Throughout this document, values are a machine-learned model's estimates of what the named functional would produce, not calculations or measurements. Some random noise has been added.

The value we adopt for the ML-estimated HSE06 neutral-pair binding energy (positive when the pair is more stable than its separate neutral parts) of Li on the Hf sublattice directly beside the Pd interstitial in HfO2 (P21/c) is about 6.16 eV.
As for a vacancy on the C sublattice as a nearest neighbour of Mo on the Si sublattice in 4H-SiC, the neutral binding energy (referenced to the two isolated neutral defects, positive if pairing is favoured) with ML-estimated HSE06 comes out at 3.0 eV.
The value we adopt for the ML-estimated HSE06 neutral-state binding energy of a single Cr interstitial paired with an extra Li atom between lattice sites at nearest-neighbour distance in zinc-blende InP is about 0.60 eV.
As for the Co-on-Mo substitution next to a vacant Mo site in monolayer MoSe2, the defect binding energy (pair and separate parts all uncharged, positive means bound) with ML-estimated HSE06 comes out at 1.43 eV.
Modelling the vanadium interstitial in the interfacial region of VN/Si(001) (remark: an idealized interface) with ML-estimated r2SCAN, one finds that the segregation energy (final minus initial energy as the dopant leaves the semiconductor interior for the best interface site) is about -1.5 eV.
